| compound | symmetry | theory | valence spin splitting [meV] |
|---|---|---|---|
| Ca$_{8}$La$_{2}$AsPSe$_{8}$ | C2/m, monoclinic | ML-r2SCAN + SOC | 0.0 |
| Cs$_{2}$ZrS$_{3}$O$_{12}$ | R$\bar{3}$m, rhombohedral | ML-r2SCAN + SOC | 0.0 |
| K$_{3}$InSb$_{2}$ | Ibam, orthorhombic | ML-r2SCAN + SOC | 0.0 |
| Rb2VAsS2 | C2/m | ML-r2SCAN + SOC | 0.0 |
| CsRaSbCl$_{6}$ | P312, trigonal | ML-r2SCAN + SOC | 8.1 |
| MgHg(MoO4)2 | C2/m | ML-r2SCAN + SOC | 0.0 |
| GaP$_{3}$NS$_{2}$Cl$_{5}$ | P$\bar{1}$, triclinic | ML-r2SCAN + SOC | 0.0 |
| LiTcO$_{4}$ | P2$_{1}$/c, monoclinic | ML-r2SCAN + SOC | 0.0 |
| C$_{16}$H$_{18}$Cl$_{2}$N$_{2}$OZn | P$\bar{1}$, triclinic | ML-r2SCAN + SOC | 0.0 |
| SnPd$_{2}$O$_{2}$Br$_{8}$ | P$\bar{1}$, triclinic | ML-r2SCAN + SOC | 0.0 |
| K$_{2}$SrNb$_{2}$O$_{7}$ | I4/mmm, tetragonal | ML-r2SCAN + SOC | 0.0 |
| AuP$_{4}$Se$_{3}$Cl | P2$_{1}$/c, monoclinic | ML-r2SCAN + SOC | 0.0 |